Machine-learning estimates, not calculations

Q: What does surrogate r²SCAN+rVV10 give for the Ce(111)/NiSi(011) (MnP type) interface (remark: this method has passed no lab check, and failed one on pairs that react)?
A: The W_sep is 3.3 J/m^2.

Q: What does surrogate r²SCAN+rVV10 give for cubic Na(100) on top of cubic ScNiSb(110) (remark: this method failed a lab check: work of separation)?
A: The W_sep is 1.1 J/m^2.

Q: What does surrogate r²SCAN+rVV10 give for the V(110)/WSi2(110) (molybdenum disilicide type) interface (remark: this method has passed no lab check, and failed one on pairs that react)?
A: The W_sep is 5 J/m^2.

Task: estimate the surrogate r²SCAN+rVV10 result for tetragonal SrMoO4(112) on top of orthorhombic Ag3PSe4(010).
Answer: W_sep 0.5 J/m^2

Task: estimate the surrogate r²SCAN+rVV10 result for monoclinic MoO2(010) on top of trigonal GaPO4(0001) (remark: this method failed a lab check: work of separation).
Answer: W_sep 1.5 J/m^2

Q: What does surrogate r²SCAN+rVV10 give for cubic ZrO2(111) on top of rhombohedral Bi2GeTe4(0001)?
A: The W_sep is 0.3 J/m^2.

Q: What does surrogate r²SCAN+rVV10 give for Fm-3m PaN(100) on Cmc21 Bi2SiO5(100) (remark: this method failed a lab check: work of separation)?
A: The W_sep is 3.8 J/m^2.

Task: estimate the surrogate r²SCAN+rVV10 result for Fm-3m VH2(111) on Fm-3m NiSi2(111).
Answer: W_sep 1.7 J/m^2

Q: What does surrogate r²SCAN+rVV10 give for Cmcm Zr3AlN(001) on F-43m BeTe(110) (remark: this method failed a lab check: work of separation)?
A: The W_sep is 1.3 J/m^2.

Q: What does surrogate r²SCAN+rVV10 give for orthorhombic Ir2Si(001) on top of orthorhombic GeAsSe(001) (remark: this method failed a lab check: work of separation)?
A: The W_sep is 1 J/m^2.

Task: estimate the surrogate r²SCAN+rVV10 result for cubic YbIn(110) on top of hexagonal Ru7B3(11-20).
Answer: W_sep 3.5 J/m^2

Q: What does surrogate r²SCAN+rVV10 give for tetragonal Cu2ZnGeS4(110) on top of cubic ZnS(110)?
A: The W_sep is 0.7 J/m^2.

Q: What does surrogate r²SCAN+rVV10 give for orthorhombic LaInO3(100) on top of cubic CdS(110)?
A: The W_sep is 1.1 J/m^2.

Task: estimate the surrogate r²SCAN+rVV10 result for monoclinic Ni5Ge3(100) on top of tetragonal Mg2NF(001) (remark: this method failed a lab check: work of separation).
Answer: W_sep 1.6 J/m^2

Q: What does surrogate r²SCAN+rVV10 give for InSe(0001) (P63/mmc) on top of tetragonal Ba2SnO4(001)?
A: The W_sep is 0.3 J/m^2.

Q: What does surrogate r²SCAN+rVV10 give for hexagonal TaSi2(10-10) on top of trigonal SiO2(10-11) (remark: this method failed a lab check: work of separation)?
A: The W_sep is 2.8 J/m^2.